Estimated by a model fitted to DFT

formula; system; theory; reaction energy gain for C_O(-2) + Co_i(-1) → C_O–Co_i(-3) [eV]
hexagonal La2O3; nearest-neighbour pair of the C_O substitutional defect and an extra Co atom between lattice sites; ML-estimated HSE06; 0.45